Si$_{0.1875}$Ge$_{0.78125}$Sn$_{0.03125}$/InAs$_{0.0625}$P$_{0.9375}$ interface, strained to InP (110) by ML-HSE06 with spin–orbit coupling (remark: this method failed a lab check) -> electron barrier from the first layer into the second 0.26 eV
In$_{0.6875}$Al$_{0.3125}$As$_{0.875}$P$_{0.125}$/In$_{0.4375}$Al$_{0.5625}$As interface, strained to InAs$_{0.5}$P$_{0.5}$ (001) by ML-HSE06 with spin–orbit coupling (remark: this method failed a lab check) -> electron barrier from the first layer into the second 0.27 eV
Hg$_{0.5}$Zn$_{0.375}$Mg$_{0.125}$S/In$_{0.375}$Al$_{0.625}$As$_{0.125}$P$_{0.875}$ interface, strained to In$_{0.625}$Al$_{0.375}$As (001) by ML-HSE06 with spin–orbit coupling (remark: this method failed a lab check) -> electron barrier from the first layer into the second 0.78 eV
In$_{0.6875}$Ga$_{0.3125}$P/GaAs$_{0.5625}$P$_{0.4375}$ interface, strained to GaAs (001) by ML-HSE06 with spin–orbit coupling (remark: this method failed a lab check) -> electron barrier from the first layer into the second 0.27 eV
Zn$_{0.0625}$Mg$_{0.9375}$S$_{0.4375}$Te$_{0.5625}$/GaAs$_{0.6875}$Sb$_{0.3125}$ interface, strained to InP (001) by ML-HSE06 with spin–orbit coupling (remark: this method failed a lab check) -> electron barrier from the first layer into the second -0.87 eV
AlAs$_{0.8125}$P$_{0.1875}$/Si$_{0.5}$Ge$_{0.5}$ interface, strained to Si$_{0.96}$Ge$_{0.04}$ (110) by ML-HSE06 with spin–orbit coupling (remark: this method failed a lab check) -> electron barrier from the first layer into the second 0.18 eV
In$_{0.375}$Ga$_{0.625}$P/Si$_{0.5}$Ge$_{0.4375}$Sn$_{0.0625}$ interface, strained to GaAs (001) by ML-HSE06 with spin–orbit coupling (remark: this method failed a lab check) -> electron barrier from the first layer into the second -0.33 eV
Si$_{0.0625}$Ge$_{0.84375}$Sn$_{0.09375}$/Si$_{0.875}$Sn$_{0.125}$ interface, strained to Si$_{0.40625}$Ge$_{0.59375}$ (001) by ML-HSE06 with spin–orbit coupling (remark: this method failed a lab check) -> electron barrier from the first layer into the second -0.36 eV
InAs$_{0.6875}$P$_{0.3125}$/In$_{0.125}$Al$_{0.875}$As$_{0.375}$Sb$_{0.625}$ interface, strained to InP (110) by ML-HSE06 with spin–orbit coupling (remark: this method failed a lab check) -> electron barrier from the first layer into the second 0.77 eV
In$_{0.1875}$Ga$_{0.8125}$As$_{0.5625}$Sb$_{0.4375}$/In$_{0.6875}$Al$_{0.125}$Ga$_{0.1875}$As$_{0.1875}$P$_{0.8125}$ interface, strained to GaAs (001) by ML-HSE06 with spin–orbit coupling (remark: this method failed a lab check) -> electron barrier from the first layer into the second 0.00 eV
InAs/In$_{0.0625}$Al$_{0.625}$Ga$_{0.3125}$Sb interface, strained to InAs (001) by ML-HSE06 with spin–orbit coupling (remark: this method failed a lab check) -> electron barrier from the first layer into the second 1.37 eV
In$_{0.1875}$Ga$_{0.8125}$As$_{0.25}$Sb$_{0.75}$/In$_{0.9375}$Al$_{0.0625}$As$_{0.9375}$Sb$_{0.0625}$ interface, strained to GaSb (001) by ML-HSE06 with spin–orbit coupling (remark: this method failed a lab check) -> electron barrier from the first layer into the second -0.47 eV